# Properties predicted by machine learning for possibly hypothetical materials (not calculations)

ML-HSE06 hybrid DFT run on tetragonal Ag1 F4 K1 Mo1 O2 [No. 129] finished: ion-clamped dielectric constant = 2.78
ML-r²SCANh run on orthorhombic Cd1 Se4 Si1 Zn1 [No. 16] finished: ion-clamped dielectric constant = 5.82